A fitted model's guesses for possibly hypothetical materials (not calculations):

formula	space group	system	theory	remark	result
RbYS2(10-11) on top of Ag2GeS3(100)	-	-	ML-r2SCAN+rVV10	this method failed a lab check	work of separation per unit area 0.4 J/m2
RbCuF4	P2_1/c	vanadium dopant on a Cu site	ML-hybrid DFT (HSE06)	further charges may be stable	trap level E_t − E_v (0/-) 3.5 eV
Al0.625Ga0.375Sb/In0.625Al0.375As0.8125Sb0.1875 on GaSb(110)	-	-	ML-HSE06 + SOC	this method failed a lab check	conduction band lineup (In0.625Al0.375As0.8125Sb0.1875 measured from Al0.625Ga0.375Sb) -1.0 eV
non-crystalline Ge0.61Se0.3In0.09	-	-	ML-r2SCAN with HSE06's shift	a learned potential made the glass; this method failed a lab check	predicted Tauc-plot optical bandgap 0.4 eV
Sn(101)/TiPtGe(110) Schottky contact	-	-	ML-r2SCAN+rVV10 with HSE06 band edges	this method failed a lab check	E_c − E_F at the interface 0.9 eV
Ba3ZnSb2O9	P63/mmc	-	ML-PBEsol+U	without LO-TO splitting	top zone-centre optical mode 746 cm⁻¹
WS2(0001) on top of RbF(100)	-	-	ML-r2SCAN+rVV10	this method failed a lab check	work of separation per unit area 0.2 J/m2
Al0.1875Ga0.8125As/AlAs0.5625Sb0.4375 on GaAs(001)	-	-	ML-HSE06 + SOC	this method failed a lab check	valence band lineup (Al0.1875Ga0.8125As measured from AlAs0.5625Sb0.4375) -0.3 eV